Machine-learning estimates, not calculations

Within ML-predicted r2SCAN+rVV10, tetragonal ThCl4(101) on top of cubic Rb2O(110) is found to have a work of separation W_sep of 0.5 J/m^2. P42/mnm CoGa3(111) on Fm-3m LaMg3(111) was studied in ML-predicted r2SCAN+rVV10, where its work of separation W_sep equals 2.7 J/m^2. Within ML-predicted r2SCAN+rVV10, Na(110) on C(111) (diamond structure) (remark: this method failed its lab check) is found to have a work of separation W_sep of 0.9 J/m^2. Within ML-predicted r2SCAN+rVV10, monoclinic NbTe2(20-1) on top of hexagonal Sr(0001) is found to have a work of separation W_sep of 1.5 J/m^2. cubic VN(100) on top of orthorhombic CaH2(011) was studied in ML-predicted r2SCAN+rVV10 (remark: this method failed a lab check: work of separation), where its work of separation W_sep equals 1.6 J/m^2. P4/mmm MnGa(001) on I-42d CuGaSe2(103) was studied in ML-predicted r2SCAN+rVV10 (remark: this method failed a lab check: work of separation), where its work of separation W_sep equals 2.3 J/m^2. Within ML-predicted r2SCAN+rVV10, tetragonal NbP(101) on top of trigonal SnS2(0001) (remark: this method failed a lab check: work of separation) is found to have a work of separation W_sep of 2.1 J/m^2. Within ML-predicted r2SCAN+rVV10, orthorhombic ZrSi2(021) on top of cubic CoSi2(110) is found to have a work of separation W_sep of 2.9 J/m^2. Within ML-predicted r2SCAN+rVV10, tetragonal TiAl3(101) on top of cubic YZn(100) is found to have a work of separation W_sep of 3.2 J/m^2. Within ML-predicted r2SCAN+rVV10, hexagonal AlB2(10-12) on top of cubic Ag(110) is found to have a work of separation W_sep of 2 J/m^2. Within ML-predicted r2SCAN+rVV10, orthorhombic Ti9Se2(100) on top of cubic Rh2P(111) is found to have a work of separation W_sep of 4 J/m^2. Within ML-predicted r2SCAN+rVV10, the Ce(001)/NaCl(110) interface (remark: this method failed a lab check: a work of adhesion's change between two substrates) is found to have a work of separation W_sep of 0.6 J/m^2. cubic PrH2(110) on top of trigonal MgBe2N2(10-11) was studied in ML-predicted r2SCAN+rVV10 (remark: this method failed a lab check: work of separation), where its work of separation W_sep equals 0.8 J/m^2. cubic ThSe(100) on top of TiO2(100) [P42/mnm] was studied in ML-predicted r2SCAN+rVV10 (remark: this method failed a lab check: work of separation), where its work of separation W_sep equals 1.7 J/m^2. tetragonal CuAu(101) on top of tetragonal HfSiO4(110) was studied in ML-predicted r2SCAN+rVV10 (remark: this method failed a lab check: work of separation), where its work of separation W_sep equals 0.9 J/m^2. Within ML-predicted r2SCAN+rVV10, Ir(111) on WC-ended W2C(110) (ζ-Fe2N structure) (remark: this method has passed no lab check, and failed one on pairs that react) is found to have a work of separation W_sep of 4.6 J/m^2. Within ML-predicted r2SCAN+rVV10, P4/mmm NbRu(110) on C2/c Lu2SiO5(10-1) (remark: this method failed a lab check: work of separation) is found to have a work of separation W_sep of 1.6 J/m^2. the Ir(111)/BeAl2O4(101) interface was studied in ML-predicted r2SCAN+rVV10 (remark: this method failed a lab check: a work of adhesion's change between two substrates), where its work of separation W_sep equals 1.3 J/m^2. orthorhombic Pd3S(111) on top of orthorhombic ZrSi(001) was studied in ML-predicted r2SCAN+rVV10, where its work of separation W_sep equals 4.1 J/m^2. hexagonal PdTe(10-10) on top of orthorhombic YGe(111) was studied in ML-predicted r2SCAN+rVV10, where its work of separation W_sep equals 1.5 J/m^2. cubic MgAu(110) on top of tetragonal TbVO4(100) was studied in ML-predicted r2SCAN+rVV10 (remark: this method failed a lab check: work of separation), where its work of separation W_sep equals 1 J/m^2. Within ML-predicted r2SCAN+rVV10, Im-3m Nb(110) on R32 Ni3S2(01-12) is found to have a work of separation W_sep of 3.5 J/m^2. hexagonal Ru(10-10) on top of orthorhombic Pt2Ge3(100) was studied in ML-predicted r2SCAN+rVV10, where its work of separation W_sep equals 3.9 J/m^2. Within ML-predicted r2SCAN+rVV10, Cmce CoGe2(110) on I-42d ZnSiAs2(101) (remark: this method failed a lab check: work of separation) is found to have a work of separation W_sep of 1.5 J/m^2. Within ML-predicted r2SCAN+rVV10, trigonal Ta2C(0001) on top of tetragonal FePt(101) is found to have a work of separation W_sep of 5.1 J/m^2. Within ML-predicted r2SCAN+rVV10, Pnma LaScO3(001) on Fddd Ag2SeO4(011) is found to have a work of separation W_sep of 1.5 J/m^2. cubic CoGa(111) on top of cubic NdCd(100) was studied in ML-predicted r2SCAN+rVV10, where its work of separation W_sep equals 3.7 J/m^2. orthorhombic Ni2Si(100) on top of orthorhombic CaAg(111) was studied in ML-predicted r2SCAN+rVV10, where its work of separation W_sep equals 2.5 J/m^2. Within ML-predicted r2SCAN+rVV10, hexagonal LaCu2(0001) on top of cubic LaPt2(111) is found to have a work of separation W_sep of 2.6 J/m^2. CuAu(101) on Si3N4(0001) (β-silicon nitride structure) was studied in ML-predicted r2SCAN+rVV10 (remark: this method failed its lab check), where its work of separation W_sep equals 1.3 J/m^2. the Y(0001)/Zr-terminated SrZrO3(010) interface was studied in ML-predicted r2SCAN+rVV10 (remark: this method failed a lab check: a work of adhesion's change between two substrates), where its work of separation W_sep equals 1.9 J/m^2. Within ML-predicted r2SCAN+rVV10, hexagonal MgB2(10-10) on top of cubic Au(100) is found to have a work of separation W_sep of 2.6 J/m^2.